ML-r2SCAN gives an amorphous SiO2/HfO2 gate stack with 10.9×10¹⁴ cations/cm² in its 50% Cs–50% Y oxide dipole layer (remark: a learned potential made the glass; this method failed a lab check; the HfO2 is largely crystalline) a threshold shift of -1.211 V. ML-HSE06 gives Mn incorporated on the Zr sublattice in magnesium zirconium nitride MgZrN2 (I4_1/amd) (remark: further charges may be stable) a transition level above valence band (0/-1) of 0.82 eV. ML-HSE06 predicts that Pt incorporated on the Ca sublattice in CaSb2O6 (calcium metaantimonate) (P-31m) (remark: further charges may be stable) has a transition level above valence band (0/-1) of 4.50 eV. ML-r²SCAN+rVV10 predicts that the (100) surface plane of LaSbTe (Pnma) has an ionization potential of 4.21 eV. ML-r²SCAN+rVV10 gives amorphous Si85Sb15 oxide (remark: a learned potential made the glass) a formation energy of -2.73 eV/atom. ML-r²SCAN+rVV10 predicts that Ta4Cd2Sn4As10Se5 (C2/m) has a plasma frequency of 1.42 eV. ML-r²SCAN+rVV10 gives the lithium zirconium iodide Li2ZrI6 (R-3) a mean electron effective mass of 2.20 electron masses. ML-HSE06 gives the Ca-Zn compound CaZn5 (P6/mmm) a predicted band gap of 0.00 eV. ML-r2SCAN gives the magnesium zinc germanide Mg2Zn3Ge (R-3m) a bulk modulus of 71 GPa. ML-r2SCAN gives the barium lanthanum copper oxide BaLaCuO3 (Cmcm) a mean electron effective mass of 0.98 electron masses. ML-r²SCAN+U+rVV10 gives the thallium lead vanadium chloride TlPbVCl6 (P312) a predicted band gap of 1.03 eV. ML-r²SCAN with HSE06 band edges gives C incorporated on the N sublattice in strontium chromium nitride Sr2CrN3 (P-1) (remark: further charges may be stable) a transition level above valence band (+1/0) of 0.38 eV. ML-r2SCAN predicts that amorphous Hf45Ta32Te23 oxide (remark: a learned potential made the glass) has a static dielectric constant of 17.9. ML-r2SCAN gives BaCa3Cd4Ga4F28 (C2/c) a mean electron effective mass of 0.58 electron masses. ML-r2SCAN predicts that melt-quenched amorphous 34.3In2O3–57.1SnO2–8.6Ga2O3 (mol%) (remark: a learned potential made the glass) has a static dielectric constant of 15.2. ML-r²SCAN+rVV10 gives the Fm-3m CaO(100)/Pmc2_1 AlScN2(010) [wurtzite (10-10)] interface (remark: this method failed a lab check) a work of separation of 1.17 J/m². ML-r²SCAN+rVV10 with HSE06 band edges predicts that the Ag(110)/single-layer WSe2 junction (remark: this method failed a lab check) has an electron barrier of 0.49 eV. ML-r²SCAN+rVV10 gives the P4/nmm Ba2OTe(001)/I4/mmm Sr2TiO4(001) interface (remark: this method failed a lab check) a work of separation of 0.48 J/m². ML-r2SCAN predicts that CH3NdO7S (P41) has a mean electron effective mass of 8.3 electron masses. ML-r2SCAN predicts that the Co-Rh-Pt compound Co2Rh6Pt (C2/m) has a predicted band gap of 0.00 eV. ML-r2SCAN gives Na2IrF6 (sodium hexafluoroiridate(IV)) (P4_2/mnm) a bulk modulus of 42.8 GPa. ML-r²SCAN+rVV10 predicts that the (51-2) surface plane of K2BaNb3N3O12 (Cm) has an ionization potential of 5.40 eV. ML-r2SCAN gives Nd16C2O23 (P1) a shear modulus of 48.7 GPa. ML-r2SCAN gives the strontium yttrium rhodium oxide Sr3YRhO6 (R-3c) a mean electron effective mass of 5.3 electron masses. ML-RPBE gives the (105) surface of Sc2Ni2Ge (Immm) an adsorption energy of H by RPBE of -0.68 eV. an ML model of a dielectric-dependent hybrid with spin–orbit coupling gives a PbSnO3/BiLuO3 heterostructure on a (001) PrScO3 substrate (remark: this method failed a lab check) an electron barrier from the first layer into the second of 1.07 eV. ML-r2SCAN gives the La-Ni-Au-Cd compound LaNi4Au7Cd (Imm2) a plasma frequency of 3.28 eV. an ML model of a dielectric-dependent hybrid with spin–orbit coupling gives β-Al1.5In0.25Ga0.25O3/β-AlGaO3 on β-AlGaO3(010) (remark: this method failed a lab check) an electron barrier from the first layer into the second of 0.19 eV. ML-r2SCAN gives the Sc-Mg-Bi compound Sc6Mg5Bi (P-62m) a shear modulus of 27.2 GPa. ML-r2SCAN predicts that MgZn3P2N6 (P21) has an electronic permittivity by r2SCAN of 4.74. ML-r²SCAN+rVV10 gives the P6_3/mmc Ti2AlN(0001)/P-4m2 InGaAs2(112) [zincblende (110)] interface, lattice match 3 (remark: this method failed a lab check) a work of separation of 3.04 J/m². ML-r²SCAN+rVV10 gives the (0001) surface of InScS3 (P-31m) an ionization potential of 7.18 eV.